Surrogate-model predictions for known or invented materials (not first-principles results)

[ML-r²SCAN+rVV10] AlScBa₂Te₅ (Cmc2₁), for T = 300 K: isotopically pure lattice thermal conductivity = 1.43 W/(m K)
[ML-r²SCAN+rVV10] strontium fluoroiodide (Pnma), for T = 300 K: isotopically pure lattice thermal conductivity = 1.61 W/(m K)
[ML-r²SCAN+rVV10] SrCaZn2HgS5 (P-1): mean lattice thermal conductivity with one isotope of each element at 300 K by the Boltzmann equation in r2SCAN = 1.24 W/(m K)
[ML-r²SCAN+rVV10] NiBa₃K₂Te₈ (Pmc2₁), temperature: 300: mean lattice thermal conductivity with one isotope of each element at 300 K by the Boltzmann equation in r2SCAN = 0.47 W/(m K)
[ML-r²SCAN+U] CoSi4Ni3F24 (P-6m2), at 300 K: isotopically pure lattice thermal conductivity = 2.59 W/(m K)
[ML-r2SCAN] MgBe3Te4 (Pm): mean lattice thermal conductivity with one isotope of each element at 300 K by the Boltzmann equation in r2SCAN = 18.9 W/(m K)
[ML-r²SCAN+rVV10] SnBeTe₂ (R3m), temperature: 300: mean lattice thermal conductivity with one isotope of each element at 300 K by the Boltzmann equation in r2SCAN = 4.6 W/(m K)
[ML-r2SCAN] Lu₃Ba₃Ge₂SbO₁₄ (P321): mean lattice thermal conductivity with one isotope of each element at 300 K by the Boltzmann equation in r2SCAN = 2.04 W/(m K)
[ML-r2SCAN] LiBiZnO2(SO4) (Pnma): mean lattice thermal conductivity with one isotope of each element at 300 K by the Boltzmann equation in r2SCAN = 1.36 W/(m K)
[ML-r2SCAN] Ga3TaO7 (R3m), at 300 K: isotopically pure lattice thermal conductivity = 5.1 W/(m K)
[ML-r2SCAN] Rb2Mo2O7 (Ama2), at 300 K: isotopically pure lattice thermal conductivity = 0.64 W/(m K)
[ML-r²SCAN+rVV10] YLuCs₂Si₂S₈ (P3̄1m): mean lattice thermal conductivity with one isotope of each element at 300 K by the Boltzmann equation in r2SCAN = 1.26 W/(m K)
[ML-r2SCAN] Y₃Li₄BO₈ (P2₁/c), for T = 300 K: isotopically pure lattice thermal conductivity = 2.78 W/(m K)
[ML-r2SCAN] Ba2Si2TeWO12 (P312), at 300 K: isotopically pure lattice thermal conductivity = 3.6 W/(m K)
[ML-r2SCAN] LaSiO₂As (Pnna), for T = 300 K: isotopically pure lattice thermal conductivity = 3.7 W/(m K)
[ML-r²SCAN+U] Fr2Fe2Cu3MoF17 (R3m), at 300 K: isotopically pure lattice thermal conductivity = 1.12 W/(m K)
[ML-r²SCAN+D4] zinc aluminum selenide (Fd3̄m): mean lattice thermal conductivity with one isotope of each element at 300 K by the Boltzmann equation in r2SCAN = 8.5 W/(m K)
[ML-r2SCAN] ThSmNaO₄ (Pnma), for T = 300 K: isotopically pure lattice thermal conductivity = 3.3 W/(m K)
[ML-r2SCAN] Li₃Zn₄As₃Rh₂S₁₀ (P1): mean lattice thermal conductivity with one isotope of each element at 300 K by the Boltzmann equation in r2SCAN = 5.0 W/(m K)
[ML-r²SCAN+U] Zn₃V₂Sr₂AsO₁₄ (P1̄), for T = 300 K: isotopically pure lattice thermal conductivity = 1.45 W/(m K)
[ML-r2SCAN] BaRbAsS₄ (P2₁/m), for T = 300 K: isotopically pure lattice thermal conductivity = 0.48 W/(m K)
[ML-r²SCAN+U] Cr₂GeO₅ (Pmmn), for T = 300 K: isotopically pure lattice thermal conductivity = 31.1 W/(m K)
[ML-r2SCAN] Mg₃SSe₂ (Cc): mean lattice thermal conductivity with one isotope of each element at 300 K by the Boltzmann equation in r2SCAN = 13.5 W/(m K)
[ML-r²SCAN+U] HfCr₂CaO₆ (R3), for T = 300 K: isotopically pure lattice thermal conductivity = 11.8 W/(m K)